Estimates, from a fitted model

Columns: ML-estimated elastic constant C12 [GPa]; ML-estimated Debye temperature [kelvin]; ML-estimated bulk modulus K [GPa]; ML-estimated atomic volume Ω [Å³ per atom]
Sr(KSe)2 | 16.8 210 25 33.9
Na₂Y₃F₁₁ | 52 430 80 12.77
Zn₀.₂Cu₀.₈ | 113 330 130 12.17
Fe₀.₇₂P₀.₂₈O₂ | 99 500 130 11.39
Al₀.₉₅Ga₀.₀₅PO₄ (space group P3₁21, trigonal) | 10.4 490 34 12.74
ZrB₀.₉₆₀₄Fe₀.₀₁₉₆ | 90 580 170 13.64
Dy0.05Tm0.95 (space group P63/mmc) | 31.7 190 46 30.2
LaCu | 39.4 170 47 24.4
Cs₂NaSbBr₆ | 10.8 140 16 36.7
CMgNbZr | 69 450 120 16.59
CsGdF₄ | 27.8 240 45 18.55
Ti₀.₉Ni₁.₁ | 135 320 160 13.37